Calculated results with some random noise added

{"formula": "HfZrO4", "sg": "No. 7", "case": "zirconium–oxygen divacancy, ordered alloy phase", "xc": "approximate HSE06", "remark": "the host may rearrange around v_O–v_Zr(0)", "transition level above valence band (0/-2) [eV]": 1.62}
{"formula": "rocksalt TiN", "sg": "No. 225", "case": "F_i migration", "xc": "approximate r2SCAN", "migration barrier (in all three dimensions) [eV]": 1.01}
{"formula": "ZB GaAs", "case": "complex of a S atom occupying an As lattice site and a Ga-on-As antisite", "xc": "approximate HSE06", "binding energy (positive if they attract) (between neutral defects) [eV]": 1.42}
{"formula": "h-BN", "sg": "No. 194", "case": "complex of a B monovacancy and a N-on-B antisite", "xc": "approximate HSE06", "remark": "the host may rearrange around N_B–v_B(-3); N_B–v_B(-3) may not be converged", "transition level below conduction band (-2/-3) [eV]": 0.76}
{"formula": "wurtzite ZnO", "sg": "No. 186", "case": "complex of a Sn atom occupying a Zn lattice site and an Al atom occupying a Zn lattice site", "xc": "approximate HSE06", "binding energy (positive if they attract) (Al_Zn(+1) + Sn_Zn(+1) + e⁻ → Al_Zn–Sn_Zn(+1)) [eV]": -0.06}
{"formula": "zincblende ZnS", "sg": "No. 216", "case": "P_i migration, q = -1", "xc": "approximate r2SCAN", "migration barrier (in all three dimensions) [eV]": 0.4}
{"formula": "cuprite Cu2O", "sg": "No. 224", "case": "Ge_i migration, q = +2", "xc": "approximate r2SCAN", "migration barrier (in all three dimensions) [eV]": 0.22}
{"formula": "wurtzite GaN", "sg": "No. 186", "case": "As_i migration, q = +3", "xc": "approximate r2SCAN", "migration barrier (within the (0 0 1) plane) [eV]": 0.29}
{"formula": "α-quartz SiO2", "case": "complex of the O self-interstitial and a Hf atom occupying a Si lattice site", "xc": "approximate HSE06", "remark": "Hf_Si–O_i(+1) is lower with its parts further apart", "binding energy (positive if they attract) (Hf_Si(0) + O_i(+1) → Hf_Si–O_i(+1)) [eV]": 0.27}
{"formula": "zincblende GaP", "sg": "No. 216", "case": "Al_i migration, q = +1", "xc": "approximate HSE06", "migration barrier (in all three dimensions) [eV]": 1.02}
{"formula": "monoclinic ZrO2", "case": "complex of a Ge atom occupying a Zr lattice site and an Al atom occupying a Zr lattice site", "xc": "approximate HSE06", "binding energy (positive if they attract) (Al_Zr(-1) + Ge_Zr(-2) → Al_Zr–Ge_Zr(-3)) [eV]": -0.23}
{"formula": "bixbyite In2O3", "sg": "Ia-3", "case": "interstitial O next to interstitial O", "xc": "approximate HSE06", "binding energy (positive if they attract) (O_i(+1) + O_i(+1) → O_i–O_i(+2)) [eV]": -0.22}
{"formula": "theta-Al2O3", "case": "complex of a Hf atom occupying an Al lattice site and a Hf atom occupying an Al lattice site", "xc": "approximate HSE06", "binding energy (positive if they attract) (Fermi level at mid-gap) [eV]": -0.21}
{"formula": "cubic Y2O3", "case": "complex of a N atom occupying an O lattice site and a Ca atom occupying an Y lattice site", "xc": "approximate HSE06", "binding energy (positive if they attract) (Ca_Y(-1) + N_O(+2) → Ca_Y–N_O(+1)) [eV]": 0.37}
{"formula": "4H-SiC", "sg": "No. 186", "case": "Si-vacancy-assisted migration of Si-site Ge, q = -2, unpaired electrons: 2", "xc": "approximate r2SCAN", "migration barrier (within the (0 0 1) plane) [eV]": 3.28}
{"formula": "polar orthorhombic HfO2", "sg": "No. 29", "case": "As_i migration, q = +5", "xc": "approximate HSE06", "migration barrier (along [0 0 1]) [eV]": 3.07}